# Output of a DFT surrogate for real and hypothetical materials (not first-principles results)

We ran ML-HSE06 with spin–orbit coupling on the In0.5Ga0.5P–ZnS0.75Te0.25 heterointerface grown on GaAs(001) (remark: this method failed a lab check) and found that its valence-band offset (In0.5Ga0.5P minus ZnS0.75Te0.25) is 0.2 eV.
We ran ML-HSE06 with spin–orbit coupling on the In0.25Al0.1875Ga0.5625As–Hg0.5Zn0.5S heterointerface grown on GaAs(001) (remark: this method failed a lab check) and found that its valence-band offset (In0.25Al0.1875Ga0.5625As minus Hg0.5Zn0.5S) is 1.0 eV.
We ran ML-HSE06 with spin–orbit coupling on the In0.875Al0.125As–MgS0.625Se0.1875Te0.1875 heterointerface grown on InP(001) (remark: this method failed a lab check) and found that its valence-band offset (In0.875Al0.125As minus MgS0.625Se0.1875Te0.1875) is 1.4 eV.
When the Al0.1875Ga0.8125As–In0.1875Al0.3125Ga0.5As heterointerface grown on InP(001) is calculated with ML-HSE06 with spin–orbit coupling (remark: this method failed a lab check), the valence-band offset (Al0.1875Ga0.8125As minus In0.1875Al0.3125Ga0.5As) is 0.1 eV.